Approximate values from a learned model for known or invented materials (not first-principles results):

Within ML-r2SCAN+rVV10, BeSnSb2 (space group I4/mmm) is found to have a bulk modulus of elasticity of 52 GPa. Within ML-r2SCAN, LaMgIrSn3 (space group Pmma) is found to have a minimum unscreened ħω_p over polarizations of 2.16 eV. CsMgFBr2 (space group Cmcm) was studied in ML-r2SCAN+rVV10, where its energy separation between the two highest valence bands equals 0.039 eV. Bi2Te3 (space group P-3m1) was studied in ML-r2SCAN and r2SCAN+rVV10, where its ε_ion equals 35.4.